crystal	symmetry	case	method	remark	result
Bi2Ni9Y	P4/mmm	-	ML-r²SCAN	-	plasma frequency 2.5 eV
B16Br2F10H2N4	P-1	-	ML-r2SCAN+rVV10	-	hole mass 2.6 m_e
NTa6	P-3	-	ML-GGA-PBEsol	-	phonon-limited resistivity at 300 K 66 μΩ cm
Fd-3m YPt2(110) on Cmcm InI(010)	-	-	ML-r2SCAN+rVV10 with HSE06 band edges	this method failed a lab check	electron barrier 0.7 eV
Au3Ca10IrY2	P2/m	-	ML-r²SCAN	-	estimated band gap 0.0 eV
Er3GaZn3Zr2	Pnma	-	ML-r²SCAN	-	phonon-limited resistivity at 300 K 138 μΩ cm
InAs1−xPx (x = 0.375)/AlxGa1−xAs (x = 0.25) heterojunction, pseudomorphic on InP(001)	-	-	ML-HSE06+SOC	this method failed a lab check	hole barrier from the first layer into the second -0.1 eV
FeO4RhZn	Imma	-	ML-r2SCAN+U and HSE06	-	electronic permittivity 5.3
Sr2LaAgAsH5	P-3m1	neutral H vacancy, H-rich	ML-r2SCAN+rVV10	-	defect formation energy 1.0 eV
N5NiZn4	P4/mmm	-	ML-r²SCAN	-	plasma frequency 3.5 eV
amorphous (SiO2)0.551(Al2O3)0.203(Nb2O5)0.13(B2O3)0.116	-	-	ML-r2SCAN+rVV10	a learned potential made the glass	density 2.8 g/cm³
MgO4Tm2	C2/m	-	ML-HSE	4f levels left out	estimated band gap 5.2 eV
AgBaTbTe3	Cmcm	diffusion of interstitial Ag, ion charge: 1, path: the easiest	ML-r2SCAN+rVV10 on a learned potential's paths	-	migration barrier 0.7 eV
CoFeGe2Y	I-4m2	-	ML-r2SCAN, quasi-harmonic to first order	-	mean linear thermal expansion at 300 K by r2SCAN 11 10⁻⁶/K
IrTe2 on a Si(111) substrate	-	-	ML-r2SCAN with HSE06 band edges	this method failed a lab check	electron barrier 0.6 eV
Be2CdMg2Te5	C2	P at the Te position	an ML model of the study of a defect (r2SCAN+rVV10, against HSE06's band edges, with one trapped carrier's self-interaction removed)	further charges may be stable	defect's formation energy in mid-gap, under the growth that favours it 0.3 eV